# Surrogate-model predictions (not simulated directly)

At the ML-DFT-r2SCAN level, ZnCd2Si2SbP5 (Fddd) shows a net moment of 0.00 μB per atom.
At the ML-r2SCAN+U shifted to the HSE06 gap level, NaMnVI6 (P-31c) shows a direct absorption at 589 nm of 6 per μm.
According to ML-DFT-r2SCAN, ScB13C (Ima2) has a Poisson ratio of 0.15.
At the ML-DFT-r2SCAN level, Co3SnO6 (P2/m) shows a lead of parallel spins over the best other order of -20 meV per magnetic atom.
According to ML-r2SCAN+rVV10, SbPoCl (C2/m) has an elastic constant (C13) of 15 GPa.
At the ML-DFT-r2SCAN level, NaPd3P2 (Imma) shows a states at Fermi level of 0.32 per eV per atom.
At the ML-DFT-r2SCAN level, Sr5La9Mg3Cu2 (P-1) shows a states at Fermi level of 0.9 per eV per atom.
At the ML-r2SCAN+rVV10 level, hafnium dihydride (101) on top of NdMg2(110) shows a contact potential of 0.5 eV.
At the ML-DFT-r2SCAN level, Ba2CoZnPO3 (R-3m) shows a rms Fermi velocity of 2.5 ×10⁵ m/s.
At the ML-DFT-r2SCAN level, Ca2Ni4InGe3 (P-4m2) shows a reflectance (550 nm) of 56 %.
According to ML-r2SCAN+rVV10 with HSE06 band edges, the beryllium telluride (110)/magnesium germanium nitride (010) interface has a conduction offset (film less substrate) of 0.2 eV.
According to ML-r2SCAN+rVV10, Zn10Te4SeSO4 (P42/mmc) (300 K) has a four phonon percent of heat carrying phonons scattering of 16.
According to ML-DFT-r2SCAN, CaPt3(SO4)6 (R3) has a density of 4.4 g/cm³.
According to ML-DFT-r2SCAN, Sc5Co2B6 (R-3m) has a reflectance (650 nm) of 49 %.
At the ML-r2SCAN+U and HSE06 level, BaPtTeO6 (P312) shows an ionic permittivity of 5.
According to ML-r2SCAN+rVV10, Zr(CO3)(OAg)2 (P21) has a Young's modulus of 65 GPa.
At the ML-r2SCAN+rVV10 level, Na2CrGa10Po2S22 (Pbca) shows a net moment of 0.05 μB per atom.
At the ML-DFT-r2SCAN level, BaAg5Ga2 (Immm) shows a resistivity times mean free path of 15 ×10⁻¹⁶ Ω m².
At the ML-r2SCAN+rVV10 level, PdHg(111) on top of MnPd(110) shows a shortest distance across of 2.7 Å.
At the ML-DFT-r2SCAN level, Ni4CuGa3 (R-3m) shows an absorption of a small sphere in water (400 to 700 nm) of 25 μm²/μm³.
According to ML-r2SCAN+rVV10 shifted to the HSE06 gap, Nb2SiO7 (P21) has an estimated onset above band gap of 0.24 eV.
At the ML-DFT-r2SCAN level, Y4FePt (C2/c) shows a largest spin moment within a sphere of 2.4 μB.
At the ML-DFT-r2SCAN level, Ca2Mg3Pd4 (Cmce) shows a resistivity times mean free path along worst axis of 24 ×10⁻¹⁶ Ω m².
At the ML-DFT-r2SCAN level, Ba8TaTi6CrO24 (P3) shows a hole mass (in the ab plane) of 7 m_e.
At the ML-DFT-r2SCAN level, LaAu9Ba2 (R-3m) shows an interband ε2 (3 eV) of 8.
At the ML-r2SCAN+rVV10 and r2SCAN level, ZnGa4As4Te (I-4) shows a largest longitudinal e of 0.2 C/m².
At the ML-DFT-r2SCAN level, LaNiCuGaSn (P4/nmm) shows an elastic constant (C33) of 123 GPa.
According to ML-r2SCAN+rVV10, P-6m2 WC(11-20) on F-43m GaN(111)B, fit 3 has a shortest distance across of 1.8 Å.
According to ML-DFT-r2SCAN, SeCu5Au6 (Immm) has a resistivity times mean free path along worst axis of 19 ×10⁻¹⁶ Ω m².
According to ML-DFT-r2SCAN, YPd3Zn2 (Cmmm) has a reflectance (dip in reflectance) of 43 %.
According to ML-r2SCAN+rVV10 shifted to the HSE06 gap, C13H21ClN2O (P-1) has an onset of direct absorption at 10 per μm of 4.8 eV.
At the ML-DFT-r2SCAN level, Ba2LaNbO6(111) surface (Fm-3m) shows a tensile surface stress averaged over directions of 1.2 N/m.